Surrogate-model predictions

{"formula": "HoTl(110) covered by NbP(103)", "xc": "ML-r²SCAN+rVV10", "W_sep [J m-2]": 2.3}
{"formula": "MnPd(110) covered by Sm(0001)", "xc": "ML-r²SCAN+rVV10", "W_sep [J m-2]": 2.73}
{"formula": "Li(110) covered by Nb3Sn(100)", "xc": "ML-r²SCAN+rVV10", "W_sep [J m-2]": 1.81}
{"formula": "Cd(0001) coating on Na2O(110)", "xc": "ML-r²SCAN+rVV10", "remark": "this method failed a lab check: a work of adhesion's change between two substrates", "W_sep [J m-2]": 0.78}